| Crystal | Method | Remark | Ideal work of separation [J m⁻²] |
|---|---|---|---|
| Hf(0001)/N-terminated Ti3AlN(111) | ML-r2SCAN+rVV10 | this method failed a lab check | 4.26 |